Estimates for ideal, clean interfaces

When CsCl-type NdHg(110) on top of cubic Nb3Pt(110) is calculated with ML-estimated r2SCAN+rVV10, the W_sep is 2.96 J/m^2. When hexagonal MoN(10-10) on top of antifluorite Rh2P(100) is calculated with ML-estimated r2SCAN+rVV10, the W_sep is 4.57 J/m^2. When orthorhombic ScSi(111) on top of orthorhombic Zn2SnO4(100) [spinel (110)] is calculated with ML-estimated r2SCAN+rVV10 (remark: this method failed a lab check: work of separation), the W_sep is 2.43 J/m^2. When cubic YP(100) on top of fcc Cu(100) is calculated with ML-estimated r2SCAN+rVV10, the W_sep is 1.92 J/m^2.